Formula & Functional & Remark & Interfacial work of separation [J/m^2] \\
\hline
fcc Al(111)/rhombohedral RbHoS$_{2}$(0001) interface & ML-r²SCAN+rVV10 & this method failed a lab check & 0.25 \\
delafossite PtCoO$_{2}$(11-20)/orthorhombic InS(100) interface & ML-r²SCAN+rVV10 & this method failed a lab check & 1.27 \\
cubic CsF(100)/cubic CoSi$_{2}$(111) interface, coincidence cell 2 & ML-r²SCAN+rVV10 & this method failed a lab check & 0.32 \\
P-3m1 CaI2(0001) on Pa-3 MgSe2(100) & ML-r²SCAN+rVV10 & this method failed a lab check & 0.20 \\
orthorhombic SrCaSi(101)/bcc W(111) interface & ML-r²SCAN+rVV10 & this method failed a lab check & 2.77 \\
hexagonal Zr$_{5}$Si$_{3}$(10-10)/cubic LaRu$_{2}$(100) interface & ML-r²SCAN+rVV10 & this method failed a lab check & 4.12 \\
NaTl-type LiGa(111)/hexagonal Nb$_{3}$Te$_{4}$(11-20) interface & ML-r²SCAN+rVV10 & this method failed a lab check & 0.92 \\
L12 ScRh$_{3}$(111)/fcc Au(111) interface & ML-r²SCAN+rVV10 & this method failed a lab check & 3.33 \\
orthorhombic InVO$_{4}$(010)/orthorhombic ZrPtGe(100) interface, coincidence cell 2 & ML-r²SCAN+rVV10 & this method failed a lab check & 3.05 \\
hexagonal Re(0001)/rhombohedral La$_{4}$Ti$_{3}$O$_{12}$(0001) interface & ML-r²SCAN+rVV10 & this method failed a lab check & 1.39 \\
tetragonal NbP(001)/monoclinic ZrS$_{3}$(001) interface & ML-r²SCAN+rVV10 & this method failed a lab check & 3.05 \\
C2/c Cu6Sn5(100) on P21/c As2Se3(010) & ML-r²SCAN+rVV10 & this method failed a lab check & 0.67 \\
cubic HfRu(110)/orthorhombic TlF(100) interface & ML-r²SCAN+rVV10 & this method failed a lab check & 0.97 \\
cubic YIr$_{2}$(111)/rhombohedral MgAl$_{2}$Se$_{4}$(0001) interface & ML-r²SCAN+rVV10 & this method failed a lab check & 0.98 \\
cubic Li$_{2}$Te(110)/fcc Cu(110) interface, coincidence cell 2 & ML-r²SCAN+rVV10 & this method failed a lab check & 1.28 \\
Fm-3m KBr(100) on P-3m1 Sb2Te(0001) & ML-r²SCAN+rVV10 & this method failed a lab check & 0.24 \\
C2/m NbAs2(10-1) on Pnna BiTaO4(010) & ML-r²SCAN+rVV10 & this method failed a lab check & 0.34 \\
cubic ZrMo$_{2}$(111)/cubic K$_{2}$SiF$_{6}$(111) interface & ML-r²SCAN+rVV10 & this method failed a lab check & 0.47 \\
hexagonal Nb$_{3}$S$_{4}$(11-20)/hexagonal VB$_{2}$(10-11) interface & ML-r²SCAN+rVV10 & this method failed a lab check & 1.45 \\
half-Heusler LiAlSi(110)/rhombohedral Sb(0001) interface & ML-r²SCAN+rVV10 & this method failed a lab check & 0.68 \\
Im-3m Nb(110) on I41/a ZrGeO4(112) & ML-r²SCAN+rVV10 & this method failed a lab check & 3.06 \\
cubic LaZn(100)/cubic CdS(100) interface, coincidence cell 2 & ML-r²SCAN+rVV10 & this method failed a lab check & 2.63 \\
Fm-3m LiCl(100) on Cm ScAl3N4(010) [wurtzite (11-20)] & ML-r²SCAN+rVV10 & this method failed a lab check & 1.04 \\
P6/mmm YB2(10-11) on F-43m BN(110) & ML-r²SCAN+rVV10 & this method failed a lab check & 1.57 \\
Fm-3m Ac(100) on I4/mmm ZrH2(101) & ML-r²SCAN+rVV10 & this method failed a lab check & 1.55 \\
hexagonal K$_{3}$As(10-10)/chalcopyrite CuAlTe$_{2}$(103) interface, coincidence cell 4 & ML-r²SCAN+rVV10 & this method failed a lab check & 0.87 \\
rhombohedral Sb$_{2}$Te$_{2}$Se(0001)/InSe(0001) [P6$_{3}$/mmc] interface & ML-r²SCAN+rVV10 & this method failed a lab check & 0.24 \\
Fd-3m Si(111) on P-3m1 Pr2O3(01-11), fit 3 & ML-r²SCAN+rVV10 & this method failed a lab check & 1.80 \\
cubic PrB$_{6}$(111)/trigonal AgScSe$_{2}$(10-10) interface & ML-r²SCAN+rVV10 & this method failed a lab check & 0.88 \\
tetragonal Mn$_{2}$Au(001)/orthorhombic OsAs$_{2}$(101) interface & ML-r²SCAN+rVV10 & this method failed a lab check & 3.07 \\
tetragonal HgCdTe$_{2}$(100) [zincblende (110)]/4H SiC(11-20) interface & ML-r²SCAN+rVV10 & this method failed a lab check & 1.08 \\
orthorhombic GeAsSe(001)/TiO$_{2}$(100) [P4$_{2}$/mnm] interface & ML-r²SCAN+rVV10 & this method failed a lab check & 0.23 \\